Estimates for ideal, clean interfaces

At the ML-predicted r2SCAN+rVV10 level, AlP(110) on a Bi2Te2Se(0001) substrate shows a work of separation W_sep of 0.3 J/m2.

At the ML-predicted r2SCAN+rVV10 level, Ti2GaN(0001) on a Hf2Si(211) substrate shows a work of separation W_sep of 4.3 J/m2.

At the ML-predicted r2SCAN+rVV10 level, Cmcm Zr3AlN(001) on Pna21 BiInO3(100) (remark: this method failed a lab check: work of separation) shows a work of separation W_sep of 3.9 J/m2.

At the ML-predicted r2SCAN+rVV10 level, Cmcm BaZnOS(110) on Fm-3m KBr(110) shows a work of separation W_sep of 0.7 J/m2.

According to ML-predicted r2SCAN+rVV10, ZrB12(111) on a LaRu2(111) substrate has a work of separation W_sep of 4.5 J/m2.

At the ML-predicted r2SCAN+rVV10 level, Ta3B2(100) on an AlN(10-10) substrate (remark: this method failed a lab check: work of separation) shows a work of separation W_sep of 2.5 J/m2.

At the ML-predicted r2SCAN+rVV10 level, TiN(100) on a Ti3InN(111) substrate shows a work of separation W_sep of 2.5 J/m2.

According to ML-predicted r2SCAN+rVV10, K3Bi(10-10) on a CuAlSe2(101) substrate has a work of separation W_sep of 0.6 J/m2.

According to ML-predicted r2SCAN+rVV10, YB6(111) on a Nb2GaC(0001) substrate has a work of separation W_sep of 3.6 J/m2.

At the ML-predicted r2SCAN+rVV10 level, Ni2Si(101) on a Zr(0001) substrate shows a work of separation W_sep of 4.4 J/m2.

According to ML-predicted r2SCAN+rVV10, WN(10-10) on a Ti3Al(10-10) substrate has a work of separation W_sep of 3.7 J/m2.

According to ML-predicted r2SCAN+rVV10, Ru5Si3(100) on a TaN(10-11) (P-6m2) substrate has a work of separation W_sep of 4.9 J/m2.